| crystal | space group | case | theory | Cl adsorption energy (RPBE) [eV] |
|---|---|---|---|---|
| NiMn₂ | No. 140 | (321) surface plane | ML-RPBE | -1.53 |